# Values estimated by a neural network (not first-principles results)

Ag₄MnTe₄ [I4̄2m]
functional: ML-r2SCAN+rVV10
lowest plasma frequency: 2.35 eV

Cu₂PGe₃ [Cm]
functional: ML-r²SCAN
lowest plasma frequency: 3.09 eV

Ta₂Mn₁₂VMo₃ [R3̄m]
functional: ML-r²SCAN
lowest plasma frequency: 1.32 eV

ScIrGa₂ [Cmcm]
functional: ML-r²SCAN
lowest plasma frequency: 4.44 eV

Hf5MoRu4 [P4/mmm]
functional: ML-r²SCAN
lowest plasma frequency: 3.53 eV

SrPt₂Sb₂ [P2₁/m]
functional: ML-r²SCAN
lowest plasma frequency: 2.65 eV

Ca5Pd4Ag [P4/mmm]
functional: ML-r²SCAN
lowest plasma frequency: 4.30 eV

La2Rh3CuGe4 [P-4m2]
functional: ML-r²SCAN
lowest plasma frequency: 2.39 eV

Ni₅Cu₂Sr₄ [P1̄]
functional: ML-r²SCAN
lowest plasma frequency: 1.95 eV

ordered ScRh₂Sn₀.₅Si₀.₅ [Amm2]
functional: ML-r²SCAN
lowest plasma frequency: 2.61 eV

Sr₂Ir₄Sc₃Si [P4̄m2]
functional: ML-r²SCAN
lowest plasma frequency: 2.38 eV

Ge₅ZnP [P4/mmm]
functional: ML-r²SCAN
lowest plasma frequency: 3.91 eV